{"compound": "KNa2AuO2", "space_group": "No. 15", "method": "ML-DFT (r2SCAN)", "ε(0)": 8.0}
{"compound": "tetragonal TiAl (110)/orthorhombic LaInO3 (100) interface", "method": "ML-r2SCAN+rVV10", "remark": "this method failed a lab check", "interface separation energy [J m⁻²]": 2.53}